SrGa₂O₄ (strontium gallate) (P2₁/m), O vacancy hopping, ion charge: -2, path: the easiest
functional: ML-r2SCAN on a learned potential's paths
migration barrier: 0.9 eV

ZnTe (zinc telluride), Te vacancy hopping, ion charge: -2, path: the easiest
functional: ML-r2SCAN+rVV10 on a learned potential's paths
migration barrier: 1.8 eV

Ru₇Ir (P6̄m2), Ru vacancy hopping, path: the easiest
functional: ML-r2SCAN on a learned potential's paths
migration barrier: 2.3 eV

VTiO2 (P4/mmm), O migration by the vacancy mechanism, path: the easiest
functional: ML-r2SCAN on a learned potential's paths
migration barrier: 1.9 eV

GaInCu₂Te₄ (I4̄2m), diffusion of interstitial Cu, ion charge: 1, path: the easiest
functional: ML-HSE06 on a learned potential's paths
migration barrier: 0.2 eV

DyZr7B7Pt14 (P-42m), Pt migration by the vacancy mechanism, path: the easiest
functional: ML-r2SCAN on a learned potential's paths
migration barrier: 1.9 eV

HfRa₄O₆ (R3̄c), Ra vacancy hopping, ion charge: 2, path: the easiest
functional: ML-r2SCAN on a learned potential's paths
migration barrier: 1.4 eV

AlScZn₂S₅ (P3m1), diffusion of interstitial S, path: the easiest
functional: ML-r2SCAN+rVV10 on a learned potential's paths
migration barrier: 0.5 eV

Pd₄Ba₅S (P4̄m2), diffusion of interstitial Ba, path: the easiest
functional: ML-r2SCAN+rVV10 on a learned potential's paths
migration barrier: 0.5 eV

VCu₇BRh₇ (R3̄m), diffusion of interstitial Cu, path: the easiest
functional: ML-r2SCAN on a learned potential's paths
migration barrier: 0.3 eV

Cu3Pt (Fm-3m), Cu migration by the vacancy mechanism, path: the easiest
functional: ML-r2SCAN on a learned potential's paths
migration barrier: 0.7 eV

Th₂ZnN₂ (I4/mmm), N vacancy hopping, path: the easiest
functional: ML-r2SCAN on a learned potential's paths
migration barrier: 1.8 eV

KAg2VS4 (I-42m), K migration by the vacancy mechanism, charge: 1, path: the easiest
functional: ML-HSE06 on a learned potential's paths
migration barrier: 0.7 eV

BaSnO3 (Pm-3m), Ba migration by the vacancy mechanism, charge: 2, path: the easiest
functional: ML-HSE06 on a learned potential's paths
migration barrier: 4.6 eV

CoTi₃SiSb₃As (P2/m), diffusion of interstitial As, path: the easiest
functional: ML-r2SCAN on a learned potential's paths
migration barrier: 0.6 eV

CdSnAs2 (I-42d), Cd migration by the vacancy mechanism, charge: 2, path: the easiest
functional: ML-r2SCAN+rVV10 on a learned potential's paths
migration barrier: 1.2 eV